Approximate values from a learned model:

- NaAsSi$_{7}$P$_{2}$ (P2$_{1}$/m), temperature: 300: ML-r²SCAN κ$_{L}$ (avg., isotopically pure, 300 K, r2SCAN-BTE) 6.1 W/m-K
- amorphous Ga88In7P5 oxide: ML-r²SCAN with HSE06's shift (remark: a learned potential made the glass; this method failed a lab check) estimated band gap energy by the Tauc method 3.36 eV
- NiZrO$_{3}$ (R3c), (01$\bar{1}$5) surface: ML-r²SCAN+U specific surface energy 1.63 J/m^2
- interface between CoSn$_{2}$ and 6H-SiC(000$\bar{1}$): ML-r²SCAN with HSE06 band edges (remark: this method failed a lab check) n-type SBH 1.39 eV
- Zr$_{3}$C (R$\bar{3}$c), (0001) surface: ML-r²SCAN specific surface energy 1.90 J/m^2
- Si-Ca-O-N glass (cation ratio Si:Ca = 56:44, N/(N+O) = 0.37): ML-r²SCAN with HSE06's shift (remark: a learned potential made the glass; this method failed a lab check) estimated band gap energy by the Tauc method 5.02 eV
- Cr7N (P-1), (01-1) surface: an ML model of the study of adsorption in HSE06+D4 (starting from r²SCAN's structures) HSE06-D4 E$_{ad}$ of H -1.09 eV
- La3RuPt2Rh (P3): ML-r²SCAN estimated energy band gap 0.00 eV
- film of Sr(111) on La$_{2}$SiO$_{5}$($\bar{1}$01): ML-r²SCAN+rVV10 with HSE06 band edges n-type SBH 1.33 eV
- Ag, dilute V impurity: ML-r²SCAN enthalpy of solution from the pure element 1.01 eV
- film of Li(110) on KBr(110): ML-r²SCAN+rVV10 with HSE06 band edges n-type SBH 0.85 eV
- Mn$_{3}$Co$_{5}$ (Cmmm), (110) surface: ML-r²SCAN specific surface energy 2.50 J/m^2